Machine-learning estimates, not calculations

Q: What does ML-r2SCAN+rVV10 give for R-3m NaHF2(11-20) on Ia-3 Dy2O3(110)?
A: The work of separation W_sep is 1.48 J m-2.

Q: What does ML-r2SCAN+rVV10 give for Fm-3m Co(100) on Pm-3m BaMoO3(110)?
A: The work of separation W_sep is 1.68 J m-2.

Task: estimate the ML-r2SCAN+rVV10 result for an Ir(001) coating on TaB(101) (remark: this method has passed no lab check, and failed one on pairs that react).
Answer: work of separation W_sep 5.18 J m-2

Task: estimate the ML-r2SCAN+rVV10 result for orthorhombic TiB(001)/cubic BaSnO3(110) (remark: this method failed a lab check: work of separation).
Answer: work of separation W_sep 3.67 J m-2

Q: What does ML-r2SCAN+rVV10 give for cubic VIr3(100)/tetragonal Ba2CaWO6(001) (remark: this method failed a lab check: work of separation)?
A: The work of separation W_sep is 1.76 J m-2.

Task: estimate the ML-r2SCAN+rVV10 result for orthorhombic PtGe2(010)/hexagonal TaB2(10-11).
Answer: work of separation W_sep 1.93 J m-2

Q: What does ML-r2SCAN+rVV10 give for cubic PrMg2(110)/TaN(10-10) (P-6m2)?
A: The work of separation W_sep is 2.52 J m-2.

Task: estimate the ML-r2SCAN+rVV10 result for a Ca(001) coating on ε-TaN-structured TaN(10−11) (remark: this method has passed no lab check, and failed one on pairs that react).
Answer: work of separation W_sep 2.21 J m-2

Task: estimate the ML-r2SCAN+rVV10 result for Fm-3m LaMg3(111) on P4/mbm Ta3B2(100).
Answer: work of separation W_sep 3.1 J m-2

Task: estimate the ML-r2SCAN+rVV10 result for tetragonal FePt(101)/monoclinic As2Te3(001) (remark: this method failed a lab check: work of separation).
Answer: work of separation W_sep 1.68 J m-2

Q: What does ML-r2SCAN+rVV10 give for cubic Cu3Au(110)/rhombohedral BiAlO3(11-20) (remark: this method failed a lab check: work of separation)?
A: The work of separation W_sep is 1.49 J m-2.

Q: What does ML-r2SCAN+rVV10 give for cubic NbIr3(111)/monoclinic Pd5B2(100)?
A: The work of separation W_sep is 4.34 J m-2.